formula, symmetry, system, method, remark, result
Mg3Cd3Hg2Se8, Cmcm, "Cd and Hg on each other's sites, charge: 0", ML-r2SCAN+rVV10, -, energy to exchange two nearby atoms -0.04 eV
Sc₂P₄S₁₃, I4̄2d, sulfur-site fluorine (F_S), ML-r2SCAN+rVV10 with HSE06 band edges, further charges may be stable, transition level above valence band (+1/0) 1.40 eV
AcCd₃InSe₃S₃, P4/mmm, -, ML-r2SCAN+rVV10, -, formation energy -1.04 eV/atom
KBiCdBr₆, P3̄1c, -, ML-r2SCAN+rVV10, -, electron effective mass 1.48 m_e
IAsO₄, I4₁md, -, ML-PBEsol+U, -, static dielectric constant 28.8
Be₃PtTe₄, P4₂/mmc, -, ML-HSE06, -, estimated band gap 1.40 eV
Na₅AgIn₄Al₂Te₁₂, I4̄, (106) surface plane, ML-r2SCAN, -, surface energy 0.30 J/m2
ZrBiVO6, P42nm, -, ML-r2SCAN+U and HSE06, -, static dielectric constant 92
a-Ge₃₀.₈Sc₃O₆₆.₂, -, -, an ML model of a learned potential, -, density 3.21 g/cm³
Ba₂ZnAs₂(010) with a MoB₂(101̄4) overlayer, -, -, ML-r2SCAN+rVV10, this method failed a lab check, work of separation 1.22 J/m²
Ti₄CoGa₃, Pmm2, (015) surface plane, ML-r2SCAN, -, adsorption energy of CO by r2SCAN -2.55 eV
FrNiAg₃Bi₂S₇, P3̄m1, -, ML-HSE06, -, estimated band gap 0.00 eV